Ga4Zr3Ca3N10 (P2_1, monoclinic) | ML-r2SCANh | static dielectric constant: 18.1
RbCrMo2O8 (Pnma) | ML-r2SCAN+U and HSE06 | static dielectric constant: 7.3
Y2GeO5 (P2_1/c, monoclinic) | ML-r2SCAN meta-GGA | static dielectric constant: 13.3
C8H12ClNO6 (P-1, triclinic) | ML-r2SCAN meta-GGA | static dielectric constant: 4.19
WFe2O6 (P4_2/mnm, tetragonal) | ML-r2SCAN meta-GGA | static dielectric constant: 48.1
Sr3Ti2Si2O11 (C2/c) | ML-r2SCAN meta-GGA | static dielectric constant: 30.7
NbAlO4 (C2/c, monoclinic) | ML-r2SCAN meta-GGA | static dielectric constant: 17.3
SnNi2O5 (P2/c, monoclinic) | ML-PBEsol+U | static dielectric constant: 16.5
Y3Mn2Zn3Fe4O17 (P1) | ML-r2SCAN+U and HSE06 | static dielectric constant: 17.7
Ba2TeMo7Pt14S18Br28 (P-1, triclinic) | ML-r2SCAN and r2SCAN+rVV10 | static dielectric constant: 8.6
Ga6Ca3PO14 (P1, triclinic) | ML-r2SCAN meta-GGA | static dielectric constant: 11.1
Cr2MgS4 (Cmcm, orthorhombic) | ML-r2SCAN+U and HSE06 | static dielectric constant: 16.3